Estimated by a model fitted to DFT

[ML-estimated r2SCAN+rVV10] Pm-3m YbHg(110) on Fm-3m TiC(100): work of separation W_sep = 2 J/m²
[ML-estimated r2SCAN+rVV10] Tl(0001) in contact with LaAlO₃(10−14) (remark: this method failed a lab check: a work of adhesion's change between two substrates): work of separation W_sep = 0.5 J/m²